These calculated values have been blurred a little, so none is exact

| Compound | Symmetry | Case | Functional | Result |
|---|---|---|---|---|
| zircon-type HfSiO₄ | - | Ti–vacancy complex (Ti_Hf–V_Hf) | approximate HSE06 hybrid DFT | complex binding energy (energy released on pairing) for Ti_Hf[0] + V_Hf[−2] ⇌ (Ti_Hf-V_Hf)[−2] 0.59 eV |
| wurtzite GaN | P63mc | As on N's site next to In on Ga's site | approximate HSE06 hybrid DFT | complex binding energy (energy released on pairing) for Fermi energy at the valence band edge -0.38 eV |